Machine-learning estimates, not calculations

According to surrogate r²SCAN+rVV10, I4/mcm TiSb2(112) on Fm-3m Pd(111) has a W_sep of 3.2 J/m².
According to surrogate r²SCAN+rVV10, I41/amd HfSiO4(110) on P3121 Se(10-10) has a W_sep of 0.3 J/m².
According to surrogate r²SCAN+rVV10, CuAu3(110) [Pm-3m]/Y4C5(100) [Pbam] has a W_sep of 2.3 J/m².
At the surrogate r²SCAN+rVV10 level, CuSbS2(001) [Pnma]/PrOI(001) [P4/nmm] shows a W_sep of 0.2 J/m².
At the surrogate r²SCAN+rVV10 level, CuAu(101) on B-ended VB2(0001) (aluminium diboride structure) (remark: this method has passed no lab check, and failed one on pairs that react) shows a W_sep of 2.9 J/m².
According to surrogate r²SCAN+rVV10, Co2AlSi2(0001) [P-3m1]/SrHg(100) [Pm-3m] has a W_sep of 2.3 J/m².
At the surrogate r²SCAN+rVV10 level, CdF2(110) [Fm-3m]/KAuO2(011) [Pmmm] shows a W_sep of 0.8 J/m².
According to surrogate r²SCAN+rVV10, Al4C3(0001) [R-3m]/Ba3P2O8(0001) [R-3m] has a W_sep of 0.4 J/m².
At the surrogate r²SCAN+rVV10 level, GdGaO3(100) [Pnma]/Rh2S3(001) [Pbcn] shows a W_sep of 1 J/m².
According to surrogate r²SCAN+rVV10, Ti(10-10) [P63/mmc]/MgB2(10-10) [P6/mmm] has a W_sep of 5.9 J/m².
At the surrogate r²SCAN+rVV10 level, SiC(111)B [F-43m]/MoS2(0001) [P63/mmc] shows a W_sep of 0.6 J/m².
At the surrogate r²SCAN+rVV10 level, Ni(001) on top of scheelite-type LiYF4(101) (remark: this method failed a lab check: a work of adhesion's change between two substrates) shows a W_sep of 0.6 J/m².